Estimates, from a fitted model

compound | ML-estimated bulk modulus [GPa]
Ba6MgGa2Si2O14 = 100
ScMnC$_{2}$Cl$_{6}$O$_{6}$ [Fddd, orthorhombic] = 15
Eu0.9Ba0.1Fe2As2 = 47
PbFeO$_{2}$Cl = 60
Re$_{3}$N$_{0.9}$Pd$_{0.1}$ = 390
Sr(HO)$_{2}$ = 32
TmCuSb$_{2}$ = 76
Fe$_{3}$Si$_{0.24}$P$_{0.76}$ = 160
CsOsO$_{3}$ = 49
GeBMo = 210
Rb3VCl6 = 16
PNO$_{4}$ = 16
Bi$_{8}$P$_{5}$ = 40
BaNaYSi$_{3}$O$_{9}$ [P2$_{1}$2$_{1}$2$_{1}$, orthorhombic] = 76
CGa$_{2}$Mo$_{3}$ = 200
Pd(SiP)$_{3}$ = 100
Fe2.925Ca0.081Mg0.069Al0.38V1.52Si3O12 = 150
NiSn$_{2}$ = 100
GeSb2O6 = 120
MgNb$_{3}$C = 160
CoN$_{2}$ [Pa-3, cubic] = 240
Sc$_{2}$ZnMnS$_{6}$ = 72
Se$_{2}$O$_{2}$ = 19
SmZn$_{2}$As$_{2}$ = 69